A fitted model's guesses for real and hypothetical materials (not simulated directly):

1. Al0.57Sr0.24Zr0.19O1.475 glass: ML-r²SCAN with HSE06's shift (remark: a learned potential made the glass; this method failed a lab check) estimated Tauc optical gap 5.6 eV
2. Ti0.52Ge0.48O2 glass: ML-r²SCAN with HSE06's shift (remark: a learned potential made the glass; this method failed a lab check) estimated Tauc optical gap 4.4 eV
3. Se44Si23Te33 glass: ML-r²SCAN with HSE06's shift (remark: a learned potential made the glass; this method failed a lab check) estimated Tauc optical gap 1.2 eV
4. amorphous Bi44Te29Ti17B10 oxide: ML-r²SCAN with HSE06's shift (remark: a learned potential made the glass; this method failed a lab check) estimated Tauc optical gap 3.6 eV